Estimated by a model fitted to DFT

Pna2<sub>1</sub> MgSiN<sub>2</sub>(010)/Fm-3m Rb<sub>2</sub>SnCl<sub>6</sub>(100) interface; surrogate r2SCAN+rVV10; ideal work of separation (W<sub>sep</sub>): 0.37 J/m²
Im-3m Mo(100)/P6<sub>3</sub>/mmc MnTe(0001) interface; surrogate r2SCAN+rVV10 (remark: this method failed a lab check: work of separation); ideal work of separation (W<sub>sep</sub>): 2.08 J/m²